- VTa [Imma]: ML-r2SCAN mean interband ε2 from 800 to 2500 nm 45
- Cs2LiGaC3N3Cl9 [P1]: ML-r2SCAN+rVV10 distance to the next valence band 0.01 eV
- Lu2Rh4Ge3As [#115]: ML-r2SCAN rms Fermi velocity 5.2 ×10⁵ m/s
- Ca5RePd4 [#198]: ML-r2SCAN plasmonic quality −ε1/ε2 at 633 nm 0.5
- Ru5Ge2 [#12]: ML-r2SCAN lead of parallel spins over the best other order -2 meV per magnetic atom
- Ge3O2Se [#156]: ML-r2SCAN+rVV10 and r2SCAN strongest infrared line's intensity 2671 km/mol
- Hg3I7Br [#8]: ML-r2SCAN+rVV10 shifted to the HSE06 gap onset of direct absorption at 10 per μm 2.8 eV
- Cs3KY6Te11 [#12]: ML-r2SCAN shifted to the HSE06 gap birefringence at 589 nm 0.21
- Y5ZrAl4 [P4/mmm]: ML-r2SCAN rms Fermi velocity 3.8 ×10⁵ m/s
- Ir(SeO4)2 [#12]: ML-r2SCAN+rVV10 vibrational free energy (600 K) -43 meV/atom
- Pd2GaPt [P21/c]: ML-r2SCAN states at the Fermi level 0.41 per eV per atom
- Cs2UO2(P2O7) [#59], nitrogen-on-oxygen substitution: ML-r2SCAN with HSE06 band edges (remark: further charges may be stable) transition level below conduction band (0/-1) 2.4 eV